Estimates from a network trained on simulations for materials that may not exist (not simulated directly).

[ML-r2SCAN+rVV10 with HSE06 band edges] K(110) [Im-3m] on top of ZrO2(100) [Pca21] (remark: this method failed a lab check): electron barrier = 0.7 eV
[ML-r2SCAN+rVV10 with HSE06 band edges] Ti3AlN(100) [Pm-3m] on top of Ag2SiO3(001) [P212121] (remark: this method failed a lab check): electron barrier = 0.3 eV